Properties predicted by machine learning for possibly hypothetical materials (not simulated directly)

ML-DFT-r2SCAN run on rhombohedral CaBa3(CO3)4 in R32, neutral O monovacancy (V_{O}), O-rich finished: formation energy = 4.6 eV
ML-r2SCAN+rVV10 run on Sr2Y2Ni3Pd4Se7 in C2/m, neutral Se vacancy, Se-rich finished: formation energy = 3.0 eV
ML-r2SCAN+U run on orthorhombic NaCo2F5 in Cmcm, neutral F monovacancy (V_{F}), F-rich finished: formation energy = 5.4 eV
ML-DFT-r2SCAN run on tetragonal Ti4VSi3 in I4/mcm, neutral Si monovacancy (v_{Si}), Si-rich finished: formation energy = 3.6 eV
ML-r2SCAN+rVV10 run on CaGe2Br6 in C2/m, neutral Ca vacancy, Ca-rich finished: formation energy = 7.4 eV
ML-DFT-r2SCAN run on monoclinic K4RhO4 in C2/m, neutral K monovacancy (V_{K}), K-rich finished: formation energy = 2.5 eV
ML-DFT-r2SCAN run on Nb3Si2 in P4/mbm, neutral Nb vacancy, Nb-rich finished: formation energy = 2.3 eV
ML-DFT-r2SCAN run on ZrNbAl6 in P4/mmm, neutral Zr vacancy, Zr-rich finished: formation energy = 3.2 eV
ML-DFT-r2SCAN run on tetragonal Cd3WN4 in I-42m, neutral N monovacancy (V_{N}), N-rich finished: formation energy = 1.5 eV
ML-DFT-r2SCAN run on hexagonal Y7Ir3 in P63mc, neutral Ir monovacancy (V_{Ir}), Ir-rich finished: formation energy = 2.6 eV
ML-DFT-r2SCAN run on hexagonal CaPdMg in P-62m, neutral Ca monovacancy (V_{Ca}), Ca-rich finished: formation energy = 2.2 eV
ML-DFT-r2SCAN run on tetragonal CaBi2ZrS6 in I4/mmm, neutral Zr monovacancy (V_{Zr}), Zr-rich finished: formation energy = 7.4 eV
ML-DFT-PBEsol run on cubic YCu4Ag in F-43m, neutral Cu monovacancy (V_{Cu}), Cu-rich finished: formation energy = 1.1 eV
ML-DFT-r2SCAN run on hexagonal Fr7BIr2Pt7 in P-6m2, neutral Fr monovacancy (V_{Fr}), Fr-rich finished: formation energy = 1.1 eV
ML-DFT-r2SCAN run on cubic ZnAl2O4 in Fd-3m, neutral Zn monovacancy (V_{Zn}), Zn-rich finished: formation energy = 7.5 eV
ML-DFT-r2SCAN run on orthorhombic TiCoAl2 in Cmcm, neutral Co monovacancy (V_{Co}), Co-rich finished: formation energy = 1.9 eV